A fitted model's guesses for possibly hypothetical materials (not first-principles results).

[ML-HSE06 on a learned potential's paths] Sr₂VO₄F in C2/m, No. 12, strontium vacancy diffusion, ion charge: 1, path: the easiest: diffusion barrier = 1.22 eV
[ML-HSE06 on a learned potential's paths] BaSm₂O₄ in Cmcm, No. 63, oxygen vacancy diffusion, ion charge: -2, path: the easiest: diffusion barrier = 0.84 eV
[ML-HSE06 on a learned potential's paths] Ag3PS4 in P-43n, Ag migration by the vacancy mechanism, charge: 1, path: the easiest: diffusion barrier = 0.17 eV
[ML-r2SCAN on a learned potential's paths] TiTe₇O₁₆ in Immm, No. 71, oxygen vacancy diffusion, path: the easiest: diffusion barrier = 0.67 eV